Approximate values: calculated results with some random noise added.

Our approximate r2SCAN+rVV10 with HSE06 band edges estimate of the electron barrier for single-layer SnSe2 in contact with Zr(10-10) (remark: the sheet didn't stay whole; this method failed a lab check: a barrier's change between two contacts, against spectra) is 0.0 eV.
Estimated electron barrier for the hexagonal Cd(0001)/cubic ZrO2(111) interface (remark: this method failed a lab check: a barrier's change between two metals on one substrate) (approximate r2SCAN+rVV10 with HSE06 band edges): 0.93 eV.
Estimated electron barrier for the rhombohedral Y2C(0001)/cubic Cs2SnCl6(111) interface (remark: this method failed a lab check: a barrier's change between two metals on one substrate) (approximate r2SCAN+rVV10 with HSE06 band edges): -0.69 eV.
If approximate r2SCAN with HSE06 band edges is used for YGa deposited on AlGaAs2(001) (remark: this method failed its lab check), the resulting electron barrier is about 0.13 eV.
If you need the electron barrier for HfC deposited on ZnO(000-1) (remark: this method failed its lab check), approximate r2SCAN with HSE06 band edges gives about 0.2 eV.
What does approximate r2SCAN with HSE06 band edges give for the electron barrier of ErH2 on GaN(0001) (remark: this method failed its lab check; 4f levels left out)? 1.09 eV.
This section concerns a-BaSiO3 in contact with Si (remark: a learned potential made the glass; this method failed its lab check), whose electron barrier in approximate r2SCAN with hybrid band edges is 2.11 eV.
When SnP3 deposited on SiGe(110) (remark: this method failed its lab check) is treated with approximate r2SCAN with HSE06 band edges, the electron barrier is 0.00 eV.
The electron barrier that approximate r2SCAN with hybrid band edges assigns to a-Al0.5Ta0.5O1.45N0.36 in contact with InP (remark: a learned potential made the glass; this method failed its lab check) is about 1.64 eV.
The short answer is that the approximate r2SCAN+rVV10 with HSE06 band edges electron barrier for Fm-3m ScS(100) on F-43m YPtSb(110) (remark: this method failed a lab check: a barrier's change between two metals on one substrate) is about 0.66 eV.
Turning to MgB2 deposited on 6H-SiC(0001) (remark: this method failed its lab check), the approximate r2SCAN with HSE06 band edges electron barrier amounts to 1.83 eV.
